Output of a DFT surrogate:

Calculations on monoclinic Ag4Au2InNiPd5 [Cm] with ML-r²SCAN yield an unscreened Drude plasma energy of 4.81 eV.

Calculations on orthorhombic La2Mg4NiPd [Amm2] with ML-r²SCAN yield an unscreened Drude plasma energy of 3.13 eV.

With ML-r²SCAN, we obtain for monoclinic CaNi2P2Th [C2] an unscreened Drude plasma energy of 2.84 eV.

Calculations on orthorhombic Au3Ca2Y [Cmmm] with ML-r²SCAN yield an unscreened Drude plasma energy of 5.31 eV.